Task: estimate the ML-r2SCAN result for LaY3P4 (lanthanum yttrium phosphide) (Cm, monoclinic).
Answer: lattice contribution to the thermal conductivity at 300 K (directional average, single isotope per element, r2SCAN + BTE) 9.4 W/m-K

Task: estimate the ML-r²SCAN+rVV10 result for CsLaGeSe4 (P2_1, monoclinic).
Answer: lattice contribution to the thermal conductivity at 300 K (directional average, single isotope per element, r2SCAN + BTE) 0.56 W/m-K

Q: What does ML-r2SCAN give for MnCd3Tc8S8O8 (Cm, monoclinic) (temperature: 300 K)?
A: The monoisotopic lattice thermal conductivity is 3.4 W/m-K.

Q: What does ML-r2SCAN give for RbK2Sc(PO4)2 (P-3m1, trigonal) (temperature: 300 K)?
A: The monoisotopic lattice thermal conductivity is 1.57 W/m-K.

Task: estimate the ML-r2SCAN result for Ga2AlO4 (gallium aluminum oxide) (R3m, rhombohedral).
Answer: lattice contribution to the thermal conductivity at 300 K (directional average, single isotope per element, r2SCAN + BTE) 12.4 W/m-K

Task: estimate the ML-r2SCAN result for Mg9Cd2B6Te2Se18 (Fdd2, orthorhombic) (temperature: 300).
Answer: lattice contribution to the thermal conductivity at 300 K (directional average, single isotope per element, r2SCAN + BTE) 2.21 W/m-K

Task: estimate the ML-r²SCAN+rVV10 result for KZnAs (potassium zinc arsenide) (P6_3mc, hexagonal).
Answer: lattice contribution to the thermal conductivity at 300 K (directional average, single isotope per element, r2SCAN + BTE) 3.7 W/m-K

Q: What does ML-r2SCAN give for InGa6B12As19 (P-43m, cubic) (temperature: 300 K)?
A: The monoisotopic lattice thermal conductivity is 44 W/m-K.

Task: estimate the ML-r²SCAN+U result for RaSrCu2O4 (radium strontium copper oxide) (P4/mmm, tetragonal) (temperature: 300 K).
Answer: monoisotopic lattice thermal conductivity 5.0 W/m-K

Task: estimate the ML-r2SCAN result for Cs4OI2 (I4/mmm, tetragonal) (temperature: 300 K).
Answer: monoisotopic lattice thermal conductivity 0.42 W/m-K

Task: estimate the ML-r²SCAN+rVV10 result for La4Sb3AsS12 (C2, monoclinic).
Answer: lattice contribution to the thermal conductivity at 300 K (directional average, single isotope per element, r2SCAN + BTE) 0.84 W/m-K

Task: estimate the ML-r²SCAN+rVV10 result for Zn2AuGaTe4 (zinc gold gallium telluride) (I-42m, tetragonal) (temperature: 300 K).
Answer: monoisotopic lattice thermal conductivity 1.48 W/m-K

Task: estimate the ML-r2SCAN result for Na5GaGe2 (P21/m) (at 300 K).
Answer: monoisotopic lattice thermal conductivity 0.75 W/m-K

Task: estimate the ML-r²SCAN+U result for FePt2TaO8 (iron platinum tantalum oxide) (Immm, orthorhombic) (temperature: 300 K).
Answer: monoisotopic lattice thermal conductivity 22.3 W/m-K

Q: What does ML-r2SCAN give for Rb2Mg3SnP4 (rubidium magnesium tin phosphide) (Cm, monoclinic)?
A: The lattice contribution to the thermal conductivity at 300 K (directional average, single isotope per element, r2SCAN + BTE) is 2.35 W/m-K.

Q: What does ML-r2SCAN give for SnTeO4 (Pnna, orthorhombic)?
A: The lattice contribution to the thermal conductivity at 300 K (directional average, single isotope per element, r2SCAN + BTE) is 3.17 W/m-K.